Estimates, from a fitted model

Columns: ML-estimated electrical resistivity [μΩ cm]; ML-estimated indentation hardness [HV]; ML-estimated formation enthalpy [eV atom⁻¹]; ML-estimated Debye θ [K]
Y3Ga is 131 174 -0.43 247
Ta2PbC is 36.7 406 -0.35 244
Rh2Ga8Se is 140 404 -0.43 278
Ga2Ni3Se2 is 100 364 -0.46 268
Gd5(SnSb)2 is 144 280 -1.05 209
PrSi6 is 70 802 -0.20 452
AlCa3Pb is 95 278 -0.52 259
BaCrSe3 is 411 235 -1.31 204
OSiSn is 39.4 469 -0.99 298
PNb3Se6 is 259 566 -0.91 289
Na1.83Fe0.98Si0.17Ga0.014 is 59 106 0.12 224
MnBiPO is 244 341 -0.90 203
VC0.8059N0.0701 is 69 2019 -0.61 810
PrZn2Pb2 is 41.2 167 -0.39 181
NiGa2 is 10.8 453 -0.34 341
KErSb2 is 67 159 -0.83 186